Machine-learning estimates for real and hypothetical materials (not calculations):

crystal, symmetry, functional, ρ(300 K) [micro-ohm cm]
Ba2HfOOs4, P4/mmm, ML-r²SCAN, 35.8